Estimates from a network trained on simulations for known or invented materials (not first-principles results)

| formula | space group | case | method | remark | result |
|---|---|---|---|---|---|
| CoPS3 homobilayer | - | - | ML-r2SCAN+rVV10 | this method failed a lab check | work of separation 0.294 J/m² |
| ZrHf2N | P3m1 | - | ML-DFT (r2SCAN) | - | predicted band gap 0.00 eV |
| amorphous hafnium yttrium aluminum oxide (Y/(Hf+Y+Al) = 0.46, Al/(Hf+Y+Al) = 0.07) | - | - | ML-r2SCAN+rVV10 | a learned potential made the glass | formation energy -3.77 eV/atom |
| amorphous Ga12Sb16Te67Se5 | - | - | ML-r2SCAN+rVV10 | a learned potential made the glass | Young's modulus 21.8 GPa |
| ZrPbCa2Si2O10 | P-1, #2 | neutral oxygen-site vacancy, O-rich | ML-DFT (r2SCAN) | - | formation energy 1.98 eV |
| ReVSi4 | P21/m, #11 | (10-2) surface plane | ML-DFT (r2SCAN) | - | work function 4.61 eV |
| Ga3B2Pt | Pnma, #62 | - | ML-DFT (r2SCAN) | - | bulk modulus 134 GPa |
| VTaCu6S8 | P-42m, #111 | tantalum-site vacancy | ML-r2SCAN+rVV10 with HSE06 band edges | further charges may be stable | transition level above valence band (0/-1) 1.16 eV |